Estimates from a network trained on simulations for real and hypothetical materials

| compound | space group | system | method | remark | result |
|---|---|---|---|---|---|
| hexagonal cesium holmium telluride (CsHo2Te3) | P63/mmc | (10-13) slab | ML-r2SCAN+rVV10 | - | work function Φ 2.73 eV |
| Ba0.5Sr0.5HfO3/PbZrO3 heterojunction on a (001) BaSn0.5Ti0.5O3 substrate | - | - | an ML model of a dielectric-dependent hybrid + SOC | this method failed a lab check | valence band offset Ev(Ba0.5Sr0.5HfO3) − Ev(PbZrO3) -1.21 eV |